This document contains no calculations or measurements, only machine-learned estimates of what each named method would give. Some random noise has been added.

For reference, the ML-predicted r2SCAN+rVV10 work of adhesion (energy per area to part the interface into relaxed surfaces, leaving the impurity where the energy is lower) for CaF2(111) (fluorite structure) covered first with C at 0.92 monolayer coverage and then with Mg(0001) (remark: this method failed a lab check: a work of adhesion's change between two substrates) is 0.6 J/m2.
ML-predicted r2SCAN+rVV10 | PdCoO2(01-12) (delafossite structure) coated with Pd(111), with B impurities at 5.8e14 cm⁻² at the boundary (remark: this method has passed no lab check, and failed one on pairs that react) | relaxed work of adhesion | 2.56 J/m²
The ML-predicted r2SCAN+rVV10 prediction for the film-substrate work of separation (including relaxation, with the impurity remaining on the surface where it is more stable) of Ta(110) on rock salt-type TiN(110) with O at 12.4 atoms per nm² where the two meet (remark: this method has passed no lab check, and failed one on pairs that react) is about 2.2 J/m2.
Evaluating the relaxed work of separation (impurity left on the energetically preferred surface) for the Al(111)/HfO2(101) (tetragonal zirconia structure) interface with a sheet density of 1.1e15 O atoms per cm² (remark: not checked against measurements) with ML-predicted r2SCAN gives 2.0 J/m2.
The relaxed film-substrate work of separation for a film of Cd(0001) on B-ended aluminium diboride-type AlB2(0001) with P impurities at 7.4e14 cm⁻² at the interface (remark: this method has passed no lab check, and failed one on pairs that react), according to ML-predicted r2SCAN+rVV10, is 0.8 J/m2.
Going by ML-predicted r2SCAN, the film-substrate work of separation (including relaxation, with the impurity remaining on the surface where it is more stable) for a film of RuAl(110) on ζ-Fe2N-type Mo2C(111) with H at 0.29 monolayer coverage at the interface (remark: not checked against measurements) should be 2.44 J/m2.
ML-predicted r2SCAN predicts the separation energy per unit area (after relaxation, impurity kept on the side that minimizes the energy) for a film of TiAl(101) on TaN-ended ε-Fe2N-type Ta2N(11-21) with 1.4e15 atoms/cm² of N at the interface (remark: not checked against measurements) to be about 2.4 J/m2.
The ML-predicted r2SCAN+rVV10 functional places the work of separation after relaxation for Sr(111) in contact with Ta2C(01-11) (anti-CdI2 structure) across an interface containing 8.6e14 atoms/cm² of Cr (remark: this method has passed no lab check, and failed one on pairs that react) at 2.1 J/m².
The short answer is that the ML-predicted r2SCAN+rVV10 relaxed work of adhesion for Pt(001) on PtCoO2(11-20) (delafossite structure) with 13.9 N atoms per square nanometre trapped beneath the film (remark: this method has passed no lab check, and failed one on pairs that react) is 0.4 J/m2.
If ML-predicted r2SCAN is used for Rh(111) bonded to O-ended PtCoO2(0001) (delafossite structure) with 4.2e14 atoms/cm² of Cl in between (remark: not checked against measurements), the resulting relaxed work of separation (impurity left on the energetically preferred surface) is 0.1 J/m².
[ML-predicted r2SCAN+rVV10] The relaxed work of adhesion for the Ru(0001)/C-ended WC(0001) (tungsten carbide structure) stack with 6.8 B atoms per square nanometre between the layers (remark: this method has passed no lab check, and failed one on pairs that react) is about 3.3 J/m2.
For the work of separation after relaxation for Ni(111) deposited over S at a dose of 3.8e14 cm^-2 on rutile-type IrO2(110) (remark: not checked against measurements), the ML-predicted r2SCAN value is 1.5 J/m².
With ML-predicted r2SCAN, the interfacial work of separation (both surfaces relaxed, impurity retained by the one that binds it more strongly) for the interface between In(101) and TiO2-ended cubic perovskite-type SrTiO3(001) containing Zr at a coverage of 0.62 ML (remark: not checked against measurements) is about 2.40 J/m².
